Please note that all values here are machine-learned estimates of the indicated method's results, not actual calculations or measurements. Some random noise has been added.

Going by estimated r²SCAN+rVV10, the work of separation (relaxed, with the impurity staying on whichever surface gives the lower energy) for the interface between Ag(111) and baddeleyite-structured ZrO$_{2}$(111) containing a sheet density of 4.0e14 Si atoms per cm² (remark: this method failed a lab check: a work of adhesion's change between two substrates) should be 0.8 J/m2.
Evaluating the relaxed interfacial work of separation for Ag(001) bonded to Sr-terminated SrHfO$_{3}$(010) with a sheet density of 6.0e14 B atoms per cm² in between (remark: this method failed a lab check: a work of adhesion's change between two substrates) with estimated r²SCAN+rVV10 gives about 1.9 J/m2.
Question: For a layer of Re(0001) on a substrate of YVO$_{4}$(100) with C impurities at 5.6e14 cm⁻² sandwiched between them (remark: not checked against measurements), what is the work of separation (relaxed separated slabs minus the joined interface, per unit area, with the impurity on its preferred side) in estimated DFT-r2SCAN? Answer: about 0.4 J/m2.
For Cu(111) bonded to La$_{2}$SiO$_{5}$(100) with an amount of B equivalent to 0.72 ML in between (remark: this method failed a lab check: a work of adhesion's change between two substrates), the work of separation after relaxation at the estimated r²SCAN+rVV10 level of theory is 1.1 J/m2.
If you need the work of separation after relaxation for an interface holding 3.1 atoms of H per square nanometre between Cu$_{3}$Au(111) and IrO$_{2}$(101) (remark: not checked against measurements), estimated DFT-r2SCAN gives about 1.6 J/m2.
Note on Ag(001) deposited over Si at an areal density of 4.0 nm^-2 on Nb$_{2}$O$_{5}$(111) (remark: not checked against measurements): relaxed work of separation (cost per unit area of detaching the film, with the impurity on the more favourable face) with estimated DFT-r2SCAN is 0.66 J/m2.
Next is the interface between W(110) and ScB$_{2}$(10$\bar{1}$1) containing 0.17 ML of N (remark: this method has passed no lab check, and failed one on pairs that react), where estimated r²SCAN+rVV10 puts the work of separation at 4.1 J/m2.
Property: relaxed separation work; system: Cr(110)/Y$_{2}$O$_{3}$(110) with F at a dose of 7.6e14 cm^-2 between film and substrate (remark: not checked against measurements); estimated DFT-r2SCAN value: 0.99 J/m2.
If estimated DFT-r2SCAN is used for Sn(100) in contact with LiNbO$_{3}$(11$\bar{2}$0) across an interface containing Cl at 5.7 atoms per nm² (remark: not checked against measurements), the resulting work of separation is 0.69 J/m2.
As for the Sn(100)/TaSi$_{2}$(10$\bar{1}$1) junction incorporating Ti at a dose of 1.1e15 cm^-2 (remark: not checked against measurements), the interfacial work of separation (both surfaces relaxed, impurity retained by the one that binds it more strongly) with estimated DFT-r2SCAN comes out at 3.1 J/m2.
Estimated r²SCAN+rVV10 relaxed adhesion energy (work per area to split the interface, minimized over which surface keeps the impurity) for the Pt(111)-on-Al$_{2}$SiO$_{5}$(101) interface carrying 4.0 Ti atoms per square nanometre (remark: this method failed a lab check: a work of adhesion's change between two substrates): about 1.71 J/m2.
